Estimates, from a fitted model

ML-estimated compression modulus [GPa]
Rb2CAs4O13, 43.9
CdSnSb2, 47.9
HfC0.7856O0.1964, 250
K2PdSe15, 16.0
SbMo2S4, 61
Ba0.84La0.16FeO2.833 (space group Pm-3m), 139
TaN0.8528Al0.0742 (space group P-6m2, no. 187), 312
Hf2Sb (space group I4/mcm, no. 140), 115
SiNiO3, 141
Fe2PbC, 94
PtF, 81
B2Ir, 311
PTi3, 145
Y3ClO4 (space group Cmcm), 103
Ba0.92Ni4Sb6.93Sn5.07, 85
Fe2Sb2O7, 183
CeAl1.32Si0.68, 78
Cs2Ta4O11, 106
Zr4SiN3, 200
CuSiNi3I12, 15.4
PrNbO4, 132
C0.3Zr0.7, 135
Ta0.54Mo0.46B2, 306
EuNiSn3, 62
LiCr4GaO8, 189
Nd2S4O11, 37.3
Pt2La2Si3, 128
Gd0.9Ce0.1Pd3B0.44, 146
K2CeV2C2O10, 65
CsEuBi3Cl12, 20.3
Fe0.4Mn0.6Al2O4, 200
Mg0.3Fe0.7O, 154